Machine-learning estimates, not calculations

1. 4H-SiC, interstitial Mn (Mn_i) diffusion, 3+ charge state: estimated DFT-r2SCAN migration barrier 2.9 eV
2. monoclinic HfO2, (Sc_Hf–Fe_i) defect complex: estimated DFT-HSE06 binding energy of the complex (energy released on pairing) for n-type limit, EF = Ec -0.1 eV